Surrogate-model predictions

At the estimated r2SCAN+rVV10 level, Au(100) on top of Cu2ZnSiTe4(001) (remark: this method failed a lab check: work of separation) shows a separation work of 1.3 J m⁻².
At the estimated r2SCAN+rVV10 level, TiAl(101) bonded to TiSi2(010) (C54 structure) (remark: this method has passed no lab check, and failed one on pairs that react) shows an ideal work of separation (W_sep) of 3.3 J m⁻².
At the estimated r2SCAN+rVV10 level, Pnma NiGe(011) on P-62m Pt2Ge(10-10) shows a separation work of 2.6 J m⁻².
According to estimated r2SCAN+rVV10, ZrNi3(10-10) on top of Ti2O(0001) has a separation work of 5.2 J m⁻².
At the estimated r2SCAN+rVV10 level, InSb(110) on top of BaCu2Se2(100) shows a separation work of 0.7 J m⁻².
According to estimated r2SCAN+rVV10, CuZn(110) bonded to Al-terminated Ti3AlC2(0001) (312 MAX structure) (remark: this method has passed no lab check, and failed one on pairs that react) has an ideal work of separation (W_sep) of 2.6 J m⁻².
At the estimated r2SCAN+rVV10 level, P63/mmc C(0001) on Fm-3m MgO(100) (remark: this method failed a lab check: work of separation) shows a separation work of 0.4 J m⁻².
According to estimated r2SCAN+rVV10, YNi2(111) on top of PrB6(111) has a separation work of 2.6 J m⁻².
According to estimated r2SCAN+rVV10, Pd3Sn(111) on top of ilmenite-type CaSnO3(0001) (remark: this method failed a lab check: work of separation) has a separation work of 0.7 J m⁻².
At the estimated r2SCAN+rVV10 level, Nb2B3(111) on top of PdGe(101) shows a separation work of 2.9 J m⁻².
At the estimated r2SCAN+rVV10 level, TbZn(100) on top of YPt2(111) shows a separation work of 3.6 J m⁻².
According to estimated r2SCAN+rVV10, Ta(111) on top of Ir3Si(110) has a separation work of 6.9 J m⁻².
At the estimated r2SCAN+rVV10 level, K3AuO(100) on top of CaMoO4(001) shows a separation work of 0.4 J m⁻².
According to estimated r2SCAN+rVV10, Nb(110) on B-ended ScB2(0001) (aluminium diboride structure) (remark: this method has passed no lab check, and failed one on pairs that react) has an ideal work of separation (W_sep) of 7.2 J m⁻².
At the estimated r2SCAN+rVV10 level, P42/mnm MgF2(100) on Fdd2 Ba3P4(100) shows a separation work of 1 J m⁻².
At the estimated r2SCAN+rVV10 level, YGa2(0001) on top of KNdTe2(0001) (remark: this method failed a lab check: work of separation) shows a separation work of 0.5 J m⁻².